Surrogate-model predictions for known or invented materials:

Task: estimate the ML-r2SCAN meta-GGA result for Ca3O4F (Immm).
Answer: E_form -2.72 eV/atom

Q: What does ML-r2SCAN meta-GGA give for Ga3Ge6Sb6Rh2 (R-3m)?
A: The E_form is -0.12 eV/atom.

Q: What does ML-r2SCAN+rVV10 give for Ba6SnAs2S3 (C2/m)?
A: The E_form is -1.79 eV/atom.

Q: What does ML-r2SCAN meta-GGA give for K6HfCuIr2O12 (R3)?
A: The E_form is -1.62 eV/atom.

Q: What does ML-r2SCAN meta-GGA give for SrMg6AlIr intermetallic (P-3m1)?
A: The E_form is -0.18 eV/atom.

Q: What does ML-r2SCANh give for Ge2TcN4 (P63/mmc)?
A: The E_form is -0.11 eV/atom.

Q: What does ML-r2SCAN+rVV10 give for BaB2O4 (P21/c)?
A: The E_form is -2.99 eV/atom.

Q: What does ML-r2SCAN+rVV10 give for Be8BSbO6N4 (P21)?
A: The E_form is -2.15 eV/atom.